Estimates, from a fitted model

For each compound: ML-estimated lattice thermal conductivity [W/(m K)]; ML-estimated Debye temperature Θ_D [kelvin]; ML-estimated heat conductivity [W/(m K)]; ML-estimated bulk modulus [GPa]; ML-estimated melting point [kelvins]
Te$_{0.6}$S$_{0.4}$, 1.49 160 1.63 18 603
Yb$_{0.98}$Zr$_{0.02}$Cd$_{2}$Sb$_{2}$, 1.66 180 1.66 47 1076
MgCe$_{2}$Rh$_{2}$, 3.10 200 8.2 78 1222
SrMg$_{2}$Bi$_{2}$, 4.03 230 3.82 36 1251
Ba3LaGaTe6, 0.50 170 0.494 31 1389
LaMg$_{2}$Bi$_{2}$, 4.86 220 4.04 41 1335
Au$_{0.7}$Cu$_{2.3}$SnBi$_{7}$, 0.74 130 10.3 50 590
SiNbRu [Pnma], 9.8 390 8.7 230 2228
YNi$_{0.65}$Co$_{0.35}$As [F-43m, no. 216], 3.94 330 3.52 100 1582
In$_{0.85}$Ga$_{0.15}$Se, 3.21 180 3.12 33 1069
Yb$_{0.3102}$Hf$_{0.6298}$Fe$_{4}$Sb$_{12.07}$, 1.14 290 1.44 90 1161
SbMo2, 6.0 330 16.6 170 1758
TiCu$_{2}$Ge [Fm-3m, no. 225], 3.64 320 18.2 130 1364
CdBi$_{4}$Ni$_{2}$S$_{9}$, 1.24 210 0.85 47 1080
AlRu$_{2}$W, 9.0 390 24.2 280 2329
ZrGeRu$_{2}$, 8.4 430 9.6 230 2158